Predictions of a model fitted to DFT for possibly hypothetical materials (not calculations).

We ran ML-r2SCAN with HSE06 band edges on the Ta5As4/ZnS (001) interface (remark: this method failed a lab check) and found that its p-type SBH is 2.06 eV.
We ran ML-r2SCAN on ordered ZnSn0.5Si0.5As2 (space group I-4, No. 82) and found that its conduction-band polaron mass is 0.073 m0.